Neural-network predictions for real and hypothetical materials:

- β-calcium metaphosphate: ML-DFT-r2SCAN energy offset of the second conduction band from the first 0.78 eV
- AgZn2InS4 (silver zinc indium sulfide) in I-42m, no. 121: ML-r2SCAN+rVV10 energy offset of the second conduction band from the first 1.73 eV
- YInSnCl6 in P312: ML-r2SCAN+rVV10 energy offset of the second conduction band from the first 0.13 eV
- Sr5Ta6O20 (strontium tantalum oxide) in P21, no. 4: ML-r2SCAN+rVV10 energy offset of the second conduction band from the first 0.06 eV